Properties predicted by machine learning for real and hypothetical materials (not calculations).

We ran ML-r²SCAN on Heusler Pd₂ZrIn and found that its intrinsic resistivity at 300 K is 74 uOhm cm.

When the La-Pt compound LaPt₂ (Fd-3m) is calculated with ML-PBEsol with spin–orbit coupling, the intrinsic resistivity at 300 K is 34.7 uOhm cm.

We ran ML-r²SCAN on CaNi4In6 (P-6m2) and found that its intrinsic resistivity at 300 K is 14.5 uOhm cm.

When the hafnium scandium carbide HfScC (F-43m) is calculated with ML-r²SCAN, the intrinsic resistivity at 300 K is 34.7 uOhm cm.

When the Mn-Pd-Au compound MnPdAu (I4mm) is calculated with ML-PBEsol, the intrinsic resistivity at 300 K is 5.0 uOhm cm.

When ZrPdCuSi2 (I-4m2) is calculated with ML-r²SCAN, the intrinsic resistivity at 300 K is 16.6 uOhm cm.

When the Ca-Rh-Sn compound Ca₂Rh₂Sn (Fdd2) is calculated with ML-PBEsol, the intrinsic resistivity at 300 K is 60 uOhm cm.

We ran ML-r²SCAN on the Tb-Cu-Bi compound Tb₅Cu₂Bi (P1) and found that its intrinsic resistivity at 300 K is 179 uOhm cm.

When CrU2S6 (P21/c) is calculated with ML-r²SCAN, the intrinsic resistivity at 300 K is 175 uOhm cm.

When the nickel yttrium silicide NiY₆Si₂ (C2/m) is calculated with ML-r²SCAN, the intrinsic resistivity at 300 K is 125 uOhm cm.

When ordered NiGa₀.₅Al₀.₅ (P-6m2) is calculated with ML-PBEsol with spin–orbit coupling, the intrinsic resistivity at 300 K is 7.2 uOhm cm.

We ran ML-r²SCAN on the strontium magnesium phosphide SrMgP (P4/nmm) and found that its intrinsic resistivity at 300 K is 53 uOhm cm.

We ran ML-r²SCAN on the yttrium rhodium germanide YRh₂Ge₂ (I4/mmm) and found that its intrinsic resistivity at 300 K is 24.4 uOhm cm.

When CaTmPt2 (P4/mmm) is calculated with ML-PBEsol with spin–orbit coupling, the intrinsic resistivity at 300 K is 7.3 uOhm cm.

We ran ML-PBEsol on Ti8C4N3 (C2/m) and found that its intrinsic resistivity at 300 K is 20.7 uOhm cm.

We ran ML-r²SCAN on the thulium nickel silicide TmNiSi₂ (Cmcm) and found that its intrinsic resistivity at 300 K is 17.4 uOhm cm.

We ran ML-PBEsol on the Mn-Be-V-Ir compound Mn₂Be₅VIr₅ (Imm2) and found that its intrinsic resistivity at 300 K is 27.5 uOhm cm.

When Zr₁₃U₂Zn₃Se₃N₆ (Pm-3m) is calculated with ML-r²SCAN, the intrinsic resistivity at 300 K is 81 uOhm cm.

When the sodium strontium palladium oxide Na₃SrPd₄O₁₂ (Im-3) is calculated with ML-r²SCAN, the intrinsic resistivity at 300 K is 64 uOhm cm.

We ran ML-r²SCAN on V3Al2Ni2 (Immm) and found that its intrinsic resistivity at 300 K is 39.1 uOhm cm.

When the titanium nickel carbide Ti₃NiC (Cmcm) is calculated with ML-r²SCAN, the intrinsic resistivity at 300 K is 64 uOhm cm.

We ran ML-PBEsol on Pd₇InSb₂As₂ (I4/mmm) and found that its intrinsic resistivity at 300 K is 19.4 uOhm cm.

When the Zr-Cu compound ZrCu (R-3m) is calculated with ML-r²SCAN, the intrinsic resistivity at 300 K is 72 uOhm cm.

We ran ML-r²SCAN on the Sr-Pa-Al-Pd compound Sr₃PaAl₁₀Pd₉ (C2/m) and found that its intrinsic resistivity at 300 K is 38.6 uOhm cm.